Predictions of a model fitted to DFT (not simulated directly):

With ML-r²SCAN, we obtain for an amorphous SiO2–HfO2 dielectric stack incorporating a layer of Ta–Sr–O with cation fractions of 50% Ta and 50% Sr (remark: a learned potential made the glass; this method failed a lab check; the HfO2 is largely crystalline) a threshold shift of -0.656 V.
With ML-r²SCAN, we obtain for an amorphous SiO2–HfO2 dielectric stack incorporating a layer of Al–Te–O with cation fractions of 50% Al and 50% Te (remark: a learned potential made the glass; this method failed a lab check; the HfO2 is largely crystalline) a threshold shift of -0.374 V.
With ML-r²SCAN, we obtain for an amorphous SiO2–HfO2 dielectric stack incorporating a layer of Sr–Tb–O with cation fractions of 50% Sr and 50% Tb (remark: a learned potential made the glass; this method failed a lab check; the HfO2 is largely crystalline) a threshold shift of -0.837 V.
With ML-r²SCAN, we obtain for an amorphous SiO2–HfO2 dielectric stack incorporating a layer of Pr–Ga–O with cation fractions of 75% Pr and 25% Ga (remark: a learned potential made the glass; this method failed a lab check; the HfO2 is largely crystalline) a threshold shift of -0.487 V.
With ML-r²SCAN, we obtain for an amorphous SiO2–HfO2 dielectric stack incorporating a layer of Gd–Ce–O with cation fractions of 75% Gd and 25% Ce (remark: a learned potential made the glass; this method failed a lab check; the HfO2 is largely crystalline) a threshold shift of -0.478 V.
Calculations on an amorphous SiO2–HfO2 dielectric stack incorporating a layer of Pr–Lu–O with cation fractions of 75% Pr and 25% Lu with ML-r²SCAN (remark: a learned potential made the glass; this method failed a lab check; the HfO2 is largely crystalline) yield a threshold shift of -0.523 V.
With ML-r²SCAN, we obtain for an amorphous SiO2–HfO2 dielectric stack incorporating a layer of La–Nb–O with cation fractions of 50% La and 50% Nb (remark: a learned potential made the glass; this method failed a lab check; the HfO2 is largely crystalline) a threshold shift of -0.374 V.
With ML-r²SCAN, we obtain for an amorphous SiO2–HfO2 dielectric stack incorporating a layer of Ca–Ge–O with cation fractions of 75% Ca and 25% Ge (remark: a learned potential made the glass; this method failed a lab check; the HfO2 is largely crystalline) a threshold shift of -0.689 V.
With ML-r²SCAN, we obtain for amorphous SiO2/HfO2 with an oxide layer of 75% Li and 25% Ca (remark: a learned potential made the glass; this method failed a lab check; the HfO2 is largely crystalline) a threshold shift of -0.852 V.
With ML-r²SCAN, we obtain for an amorphous SiO2–HfO2 dielectric stack incorporating a layer of Sn–Ba–O with cation fractions of 75% Sn and 25% Ba (remark: a learned potential made the glass; this method failed a lab check; the HfO2 is largely crystalline) a threshold shift of -0.442 V.
Calculations on amorphous SiO2/HfO2 with an oxide layer of 50% Gd and 50% Sn with ML-r²SCAN (remark: a learned potential made the glass; this method failed a lab check; the HfO2 is largely crystalline) yield a threshold shift of -0.231 V.
With ML-r²SCAN, we obtain for an amorphous SiO2–HfO2 dielectric stack incorporating a layer of Dy–Ta–O with cation fractions of 50% Dy and 50% Ta (remark: a learned potential made the glass; this method failed a lab check; the HfO2 is largely crystalline) a threshold shift of -0.175 V.